Output of a DFT surrogate (not first-principles results):

At the ML-r2SCAN level, As$_{2}$BiCaO$_{8}$ (I-4) shows a ρλ along the worst axis of 62 ×10⁻¹⁶ Ω m². According to ML-r2SCAN, AuMo$_{2}$N (R-3m) has a ρλ along the worst axis of 18 ×10⁻¹⁶ Ω m².